compound & functional & unrelaxed interfacial cleavage energy [J/m²] \\
\hline
Os(0001)/1L-SnSe$_2$ & ML-r2SCAN+rVV10 & 5.05 \\
Rh(100)/1L-MoSi$_2$N$_4$ & ML-r2SCAN+rVV10 & 0.62 \\
Ni(111)/1L-SnS$_2$ & ML-r2SCAN+rVV10 & 2.83 \\
monolayer ZrS3 on Nb(100) & ML-r2SCAN+rVV10 & 6.47 \\
Mo(110)/1L-WSi$_2$N$_4$ & ML-r2SCAN+rVV10 & 0.88 \\
As(01$\bar{1}$2)/1L-PtS$_2$ & ML-r2SCAN+rVV10 & 0.37 \\
monolayer Bi2Te3 on Pd(111) & ML-r2SCAN+rVV10 & 1.86 \\
1T-TaSe$_2$/1L-SnSe & ML-r2SCAN+rVV10 & 0.39 \\
Ga(010)/1L-WSi$_2$N$_4$ & ML-r2SCAN+rVV10 & 0.26 \\
RhTe$_2$/1L-InSe & ML-r2SCAN+rVV10 & 0.29 \\
NiAl(110)/1L-phosphorene & ML-r2SCAN+rVV10 & 1.47 \\
monolayer TiS3 on Nb(110) & ML-r2SCAN+rVV10 & 6.30 \\
monolayer GeSe on Pt(111) & ML-r2SCAN+rVV10 & 2.17 \\
Ti$_3$C$_2$Cl$_2$/1L-MoSi$_2$N$_4$ & ML-r2SCAN+rVV10 & 0.29 \\
Cd(10$\bar{1}$0)/1L-BiOCl & ML-r2SCAN+rVV10 & 0.27 \\
ZrSiSe/1L-BiOI & ML-r2SCAN+rVV10 & 0.24 \\